About these data: all values are estimated by a machine-learned model of the named method and are neither calculated nor measured. Some random noise has been added.

The dopant segregation energy (positive if the dopant prefers the semiconductor interior to every interface site) for Te at a site normally held by Si at the interface between TiSe (relaxed from COD 1538229) and Si (100) (remark: an idealized interface), according to ML-r2SCAN meta-GGA, is about -3.0 eV.
Q: What is the ML-r2SCAN meta-GGA interface segregation energy (lowest-energy interface site minus semiconductor bulk site) for an interface between Ir and Si (100) containing the Zn_Si substitutional defect (remark: an idealized interface)? A: about -2.0 eV.
With exchange and correlation described by ML-r2SCAN meta-GGA, the segregation energy (best interface site versus semiconductor bulk, negative values favour pile-up) for substitutional Ga on the Si site located at the Si (100)/a-La₂O₃ boundary (remark: an idealized interface; a learned potential made the glass) is -0.2 eV.
The incremental interstitial binding energy for the Cr_i defect attached to a dopant-vacancy complex of composition Mg3V in diamond cubic Si (remark: all defects neutral), according to ML-HSE06 hybrid DFT, is about 1.41 eV.
For the binding energy (positive if they attract) (between neutral defects) of a vacancy of O next to Re on Al's site in rhombohedral LaAlO3 (R-3c), ML-HSE06 hybrid DFT yields 1.34 eV.
System: the Lu/Si (100) interface with a substitutional Zn atom (remark: an idealized interface); functional: ML-r2SCAN meta-GGA; energy of segregation (dopant at the optimal interface site minus dopant in the semiconductor): about -1.94 eV.
For Hf_i-Pd_Si in zinc-blende SiGe (F-43m, cubic, compositionally ordered alloy), ML-HSE06 hybrid DFT gives the pair binding energy (neutral pair from neutral constituents, energy released on pairing) as 2.1 eV.
Applied to Cu (001) on NbC (110) (rock salt type) with F at a coverage of 3/4 ML trapped beneath the film (remark: this method has passed no lab check, and failed one on pairs that react), ML-r2SCAN+rVV10 gives the relaxed work of separation (cost per unit area of detaching the film, with the impurity on the more favourable face) as 1.0 J/m^2.
Density functional theory with ML-r2SCAN meta-GGA puts the best-site segregation energy (interface minus semiconductor interior) for the Fe_i defect in the interfacial region of Sr₅Ge₃ (relaxed from COD 8101451)/Si (110) (remark: an idealized interface) at -1.73 eV.
For the Cu (001)-on-TaN (110) (rock salt structure) interface carrying N at 2.4 atoms per nm² (remark: not checked against measurements), the separation energy per unit area (after relaxation, impurity kept on the side that minimizes the energy) at the ML-r2SCAN meta-GGA level of theory is about 2.2 J/m^2.
Going by ML-HSE06 hybrid DFT, the stepwise interstitial binding energy for a complex of one vacancy and one N on adjoining lattice sites in diamond cubic silicon with interstitial Zn attached (remark: all defects neutral) should be 4.71 eV.
